Estimates, from a fitted model

For each compound: ML-estimated band-gap energy [eV]; ML-estimated Debye temperature [kelvin]
HgAg2(PS3)2 is 2.25 190
AlGaS3 is 3.40 334
RbTlS2 is 2.23 158
BaSb2TeO9 (P21) is 3.28 358
Zn0.55S0.3Ga0.45P0.7 is 2.28 387
K3Ga3Si7S20 is 3.72 278
KBi5S8 is 1.03 190
LiAlV2O7 is 3.00 521
Cu1.6Zn0.4O is 1.99 250
Cd2.82Eu0.18AgPS6 is 2.48 216
RbZn2BI2O3 is 5.34 184
Rb3PW3O13 is 3.34 288
RbYZnSe3 (Cmcm) is 2.52 200
Sn0.07Ge0.93 is 0.54 340
Tm(AgTe)3 is 0.56 156
Cu1.222Ga5.187Se7.2874Te0.3036 is 1.75 259